# ML estimates for real and hypothetical materials

MgBeTe10W3 (#160) by ML-GW (G₀W₀@r2SCAN) → predicted energy band gap 1.00 eV
GaPt2 (#71), (121) surface by an ML model of the study of adsorption in HSE06 (starting from r2SCAN+rVV10's structures) → adsorption energy E_ads of S at the HSE06 level -1.15 eV
Tl2Ge3O7 (#43) by ML-DD-r2SCANH with spin-orbit coupling → predicted energy band gap 5.34 eV
In0.375Ga0.625As0.8125Sb0.1875–MgS1−xSex (x = 0.9375) heterointerface on InAs0.8125P0.1875(001) by ML-HSE06 + spin-orbit coupling (remark: this method failed a lab check) → VBM of In0.375Ga0.625As0.8125Sb0.1875 relative to MgS0.0625Se0.9375 1.98 eV
Ta3MnAl2C (#227) by ML-r2SCAN+rVV10 → bulk modulus 196 GPa
Co2MoCu (#59) by ML-r2SCAN, quasi-harmonic to first order → r²SCAN orientation-averaged coefficient of linear thermal expansion at 300 K 10.1 ×10⁻⁶ K⁻¹
amorphous In37Mo36Si27 oxide by ML-r²SCAN (remark: a learned potential made the glass) → DC dielectric constant 10.4
amorphous Al88Si12 oxynitride with 20% N by ML-r2SCAN+rVV10 (remark: a learned potential made the glass) → modulus of elasticity in tension 170 GPa
Ca3Au/AlGaN2(0001) metal-semiconductor junction by ML-r2SCAN with HSE06 band edges (remark: this method failed a lab check) → φBn 1.15 eV
In0.5625Al0.25Ga0.1875As–GaAs1−xSbx (x = 0.75) heterointerface on InP(001) by ML-HSE06 + spin-orbit coupling (remark: this method failed a lab check) → VBM of In0.5625Al0.25Ga0.1875As relative to GaAs0.25Sb0.75 -0.77 eV
1L-α-In2Se3 (tetrahedral In down) on a Sn(100) electrode by ML-r2SCAN+rVV10 → Wad (unrelaxed) 0.30 J/m2
MgInMoF6 (#81) by ML-HSE → predicted energy band gap 3.83 eV
La6CoIr (#148) by ML-r²SCAN → modulus of elasticity in shear 13.1 GPa
TiN(001) on SrMoO4(001) (scheelite structure) by ML-r2SCAN+rVV10 with HSE06 band edges → φBn 0.44 eV
GaAs0.8125Sb0.1875/AlP0.4375Sb0.5625 on GaAs(110) by ML-HSE06 + spin-orbit coupling (remark: this method failed a lab check) → VBM of GaAs0.8125Sb0.1875 relative to AlP0.4375Sb0.5625 0.16 eV
RaGd2O4 (#62) by ML-r²SCAN → αV/3 at 300 K 10.1 ×10⁻⁶ K⁻¹